## In3 Rh1 [R3̄m]
ML-r2SCAN results
permittivity at 633 nm (ε1): -1.4

## Al5 Ca1 Pd2 [Immm]
ML-r2SCAN results
permittivity at 633 nm (ε1): -4.2

## Bi6 La1 Y5 [Cmmm]
ML-r2SCAN results
permittivity at 633 nm (ε1): 9.5

## Au1 Hf1 Mg1 Ni1 [P3̄m1]
ML-r2SCAN results
permittivity at 633 nm (ε1): 2.2